Surrogate-model predictions for materials that may not exist:

crystal  symmetry  method  electronic polarizability [Å³ per formula unit]
SrBe2As2  P-3m1  ML-r2SCAN and r2SCAN+rVV10  16.6
SrAlGe5O2N7  P-1  ML-HSE06  25.7